Surrogate-model predictions

the rhombohedral NaBiO3 (0001)/cubic GaP (110) interface was studied in estimated r2SCAN+rVV10, where its ideal work of separation equals 0.28 J m⁻². Within estimated r2SCAN+rVV10, the tetragonal ZnSiAs2 (110)/cubic ScAuSn (110) interface is found to have an ideal work of separation of 1.54 J m⁻².